Task: estimate the ML-r2SCAN+rVV10 result for orthorhombic TeHfO4 in Pmmn, No. 59.
Answer: effective mass of holes 1.29 m_0

Q: What does ML-r2SCAN+rVV10 give for Sn14H19BF2O3 in P-1?
A: The effective mass of holes is 1.58 m_0.

Q: What does ML-r2SCAN+rVV10 give for monoclinic C13H14N4PS in P21, No. 4?
A: The effective mass of holes is 9.0 m_0.

Q: What does ML-DFT-r2SCAN give for orthorhombic Ti2CaO5 in Pmm2, No. 25?
A: The effective mass of holes is 2.79 m_0.

Task: estimate the ML-DFT-r2SCAN result for trigonal silver hexafluorotitanate in P-31m, No. 162.
Answer: effective mass of holes 7.2 m_0

Q: What does ML-r2SCAN+rVV10 give for tetragonal ordered Rb2Te0.5S0.5 in P4/mmm, No. 123?
A: The effective mass of holes is 6.3 m_0.

Task: estimate the ML-r2SCAN+rVV10 result for monoclinic CaBa5Se6 in C2/m, No. 12.
Answer: effective mass of holes 0.86 m_0

Task: estimate the ML-r2SCAN+rVV10 result for triclinic Bi3GdO6 in P-1, No. 2.
Answer: effective mass of holes 2.78 m_0

Q: What does ML-r2SCAN+rVV10 give for KRbCl4 in P63?
A: The effective mass of holes is 6.7 m_0.

Q: What does ML-r2SCAN+rVV10 give for Cs2UO5 in P4/mmm?
A: The effective mass of holes is 2.61 m_0.

Q: What does ML-DFT-r2SCAN give for Rb5SiO4(OH) in C2/m?
A: The effective mass of holes is 14.8 m_0.

Q: What does ML-r2SCAN+rVV10 give for rhombohedral Mn2SBr2 in R3m, No. 160?
A: The effective mass of holes is 1.65 m_0.

Task: estimate the ML-DFT-r2SCAN result for Ac3La3Ga10Te24 in P21/m.
Answer: effective mass of holes 0.74 m_0

Q: What does ML-r2SCAN+rVV10 give for triclinic C18H11PI2N2O in P-1, No. 2?
A: The effective mass of holes is 6.8 m_0.

Q: What does ML-r2SCAN+rVV10 give for monoclinic CeSrCs2Te4 in P2/m, No. 10?
A: The effective mass of holes is 1.17 m_0.

Task: estimate the ML-r2SCAN+rVV10 result for tetragonal NH4AgCrS4 in I-4, No. 82.
Answer: effective mass of holes 2.12 m_0